Properties predicted by machine learning for materials that may not exist:

cubic Cd4OS3 [Fd-3m], neutral point defect V_S, S-rich by ML-DFT (r2SCAN) → ΔE_f 2.02 eV